monoclinic CdC4As2H4Cl2 (space group C2/m, monoclinic)
functional: ML-r2SCAN+rVV10
bandgap pressure coefficient α_P: -92 meV/GPa

CaMgZn2O4 (space group I-42m)
functional: ML-r2SCAN
bandgap pressure coefficient α_P: 18 meV/GPa

rhombohedral strontium nitride chloride (Sr2NCl) (space group R-3m, rhombohedral)
functional: ML-r2SCAN
bandgap pressure coefficient α_P: -27 meV/GPa

monoclinic K2Rb7PdW3F27 (space group P21/c, monoclinic)
functional: ML-r2SCAN+U
bandgap pressure coefficient α_P: -9 meV/GPa

ScAlWO6 (space group P-31c)
functional: ML-r2SCAN
bandgap pressure coefficient α_P: 9 meV/GPa

Gd(OH)2Br (space group Pnma)
functional: ML-r2SCAN
bandgap pressure coefficient α_P: 50 meV/GPa

rhombohedral Bi2Se2O (space group R3m, rhombohedral)
functional: ML-r2SCAN+rVV10
bandgap pressure coefficient α_P: -63 meV/GPa

C24H28NaN8PrS4 (space group I-4)
functional: ML-r2SCAN+rVV10
remark: 4f levels left out
bandgap pressure coefficient α_P: -46 meV/GPa

tetragonal LiMg4Ti4Ag7Te16 (space group I-42m, tetragonal)
functional: ML-r2SCAN+rVV10
bandgap pressure coefficient α_P: -6 meV/GPa

KBaTaS4 (space group Pnma)
functional: ML-r2SCAN+rVV10
bandgap pressure coefficient α_P: -58 meV/GPa

monoclinic Si4H10BrNO3 (space group P21, monoclinic)
functional: ML-r2SCAN+rVV10
bandgap pressure coefficient α_P: 31 meV/GPa

Ba3CaRhO6 (space group Cc)
functional: ML-r2SCAN
bandgap pressure coefficient α_P: -12 meV/GPa

MgBeSeS (space group R3m)
functional: ML-r2SCAN+rVV10
bandgap pressure coefficient α_P: -25 meV/GPa

triclinic CuGeF6 (space group P-1, triclinic)
functional: ML-r2SCAN+U
bandgap pressure coefficient α_P: -18 meV/GPa

C12H14P2LaO4 (space group C2/c)
functional: ML-r2SCAN+rVV10
bandgap pressure coefficient α_P: -70 meV/GPa

monoclinic MgBaSn3O8 (space group C2/m, monoclinic)
functional: ML-r2SCAN+U
bandgap pressure coefficient α_P: 49 meV/GPa

rhombohedral TiSb(AsO4)3 (space group R3c, rhombohedral)
functional: ML-r2SCAN
bandgap pressure coefficient α_P: 69 meV/GPa

monoclinic C6H12N2S4 (space group C2/m, monoclinic)
functional: ML-r2SCAN+rVV10
bandgap pressure coefficient α_P: -121 meV/GPa

tetragonal CuZnSeO6 (space group P42nm, tetragonal)
functional: ML-r2SCAN+U
bandgap pressure coefficient α_P: 2 meV/GPa

CsSc(SO4)2 (space group P-3)
functional: ML-r2SCAN+U
bandgap pressure coefficient α_P: 38 meV/GPa

triclinic GaV(P2O7)2 (space group P1, triclinic)
functional: ML-r2SCAN+U
bandgap pressure coefficient α_P: 23 meV/GPa

orthorhombic ScAlSe3 (space group Pnma, orthorhombic)
functional: ML-r2SCAN+rVV10
bandgap pressure coefficient α_P: -20 meV/GPa

tetragonal barium hexafluoroarsenate (Ba(AsF6)2) (space group I-42d, tetragonal)
functional: ML-r2SCAN
bandgap pressure coefficient α_P: -4 meV/GPa